| Crystal | Symmetry | Functional | Remark | Result |
|---|---|---|---|---|
| K7Ca3Br13 | No. 140 | ML-r2SCAN+rVV10 | without LO-TO splitting | maximum zone-center phonon frequency (no LO-TO splitting) 224 cm⁻¹ |
| Ni5CoS4 | Immm | ML-r2SCAN+rVV10 | - | estimated Eg 0.00 eV |
| Nd6IrTe5 | C2/m | ML-r2SCAN+rVV10, quasi-harmonic to first order | - | mean linear thermal expansion coefficient at room temperature from r2SCAN 11.0 ×10⁻⁶ K⁻¹ |
| Ru(10-11)–1L-InSe interface | - | ML-r2SCAN+rVV10 with HSE06 band edges | this method failed a lab check | ΦBn 0.98 eV |